Approximate values from a learned model for possibly hypothetical materials (not calculations).

## glassy Ge20As4Se76 (at.%)
ML-r2SCAN+rVV10 results
remark: a learned potential made the glass
formation energy: -0.11 eV/atom

## amorphous Fe41B26Co17Zr16
ML-r2SCAN results
remark: a learned potential made the glass
formation energy: -0.11 eV/atom

## amorphous Zn38Ni33Ge21Ga8 oxide
ML-r2SCAN+rVV10 results
remark: a learned potential made the glass
formation energy: -1.66 eV/atom

## glassy Si0.92Te0.08O0.56N0.96
ML-r2SCAN+rVV10 results
remark: a learned potential made the glass
formation energy: -1.58 eV/atom

## amorphous Sc53Te47 oxide
ML-r2SCAN+rVV10 results
remark: a learned potential made the glass
formation energy: -2.40 eV/atom

## a-Cu41Fe29Si30 (at.%)
ML-r2SCAN results
remark: a learned potential made the glass
formation energy: -0.01 eV/atom

## a-Ti82Y9Co5B4 (at.%)
ML-r2SCAN results
remark: a learned potential made the glass
formation energy: 0.07 eV/atom

## melt-quenched amorphous 75ZnO-8.7In2O3-9.8SnO2-6.5GeO2 (mol%)
ML-r2SCAN+rVV10 results
remark: a learned potential made the glass
formation energy: -1.64 eV/atom

## glassy Zn26Se74 (at.%)
ML-r2SCAN+rVV10 results
remark: a learned potential made the glass
formation energy: -0.26 eV/atom

## glassy Ni52B43C5 (at.%)
ML-r2SCAN results
remark: a learned potential made the glass
formation energy: -0.06 eV/atom

## glassy Sn22Ge15S63 (at.%)
ML-r2SCAN+rVV10 results
remark: a learned potential made the glass
formation energy: -0.30 eV/atom

## glassy (GeO2)0.559(PbO)0.366(Y2O3)0.075
ML-r2SCAN+rVV10 results
remark: a learned potential made the glass
formation energy: -1.98 eV/atom

## glassy (La2O3)0.639(MgO)0.279(HfO2)0.082
ML-r2SCAN+rVV10 results
remark: a learned potential made the glass
formation energy: -3.54 eV/atom

## glassy (Y2O3)0.19(ZrO2)0.354(Al2O3)0.17(BaO)0.286
ML-r2SCAN+rVV10 results
remark: a learned potential made the glass
formation energy: -3.53 eV/atom

## glassy Ga49Ge3Se48 (at.%)
ML-r2SCAN+rVV10 results
remark: a learned potential made the glass
formation energy: -0.51 eV/atom

## glassy HfO2–ZrO2–TiO2 (65 mol% HfO2, 31 mol% ZrO2, 4 mol% TiO2)
ML-r2SCAN+rVV10 results
remark: a learned potential made the glass
formation energy: -3.70 eV/atom

## glassy (TeO2)0.66(GeO2)0.293(Ta2O5)0.047
ML-r2SCAN+rVV10 results
remark: a learned potential made the glass
formation energy: -1.46 eV/atom

## amorphous Si96Zr4 oxynitride with 29% N
ML-r2SCAN+rVV10 results
remark: a learned potential made the glass
formation energy: -2.34 eV/atom

## amorphous La44Al43Hf13 oxynitride with 36% N
ML-r2SCAN+rVV10 results
remark: a learned potential made the glass
formation energy: -2.75 eV/atom

## glassy Mg43Si6H51 (at.%, mass density 1.976 g cm⁻³)
ML-r2SCAN+rVV10 results
remark: a learned potential made the glass
formation energy: -0.26 eV/atom

## amorphous Co48Ba47Fe5 oxynitride with 22% N
ML-r2SCAN+rVV10 results
remark: a learned potential made the glass
formation energy: -1.92 eV/atom

## glassy Ga32Si38Te30 (at.%)
ML-r2SCAN+rVV10 results
remark: a learned potential made the glass
formation energy: -0.02 eV/atom

## glassy Si43H33N24 (mass density 2.274 g cm⁻³)
ML-r2SCAN+rVV10 results
remark: a learned potential made the glass
formation energy: -0.36 eV/atom

## amorphous Si60Al40 oxynitride with 50% N
ML-r2SCAN+rVV10 results
remark: a learned potential made the glass
formation energy: -2.04 eV/atom

## glassy Mg0.56Si0.44O0.71N0.49
ML-r2SCAN+rVV10 results
remark: a learned potential made the glass
formation energy: -2.20 eV/atom

## glassy (Ga2O3)0.575(SrO)0.425
ML-r2SCAN+rVV10 results
remark: a learned potential made the glass
formation energy: -2.31 eV/atom

## glassy Hf0.55La0.37Sc0.08O0.83N0.63
ML-r2SCAN+rVV10 results
remark: a learned potential made the glass
formation energy: -2.83 eV/atom

## amorphous Zn71Ta29 oxide
ML-r2SCAN+rVV10 results
remark: a learned potential made the glass
formation energy: -2.19 eV/atom

## glassy Hf0.73Sr0.15Si0.12O1.42N0.29
ML-r2SCAN+rVV10 results
remark: a learned potential made the glass
formation energy: -3.23 eV/atom

## amorphous Cu55Zr40Al5 oxynitride with 34% N
ML-r2SCAN+rVV10 results
remark: a learned potential made the glass
formation energy: -1.97 eV/atom

## a-Y75Ti7B18 (at.%)
ML-r2SCAN results
remark: a learned potential made the glass
formation energy: 0.03 eV/atom

## amorphous Sn65Al21Nb14 oxide
ML-r2SCAN+rVV10 results
remark: a learned potential made the glass
formation energy: -2.18 eV/atom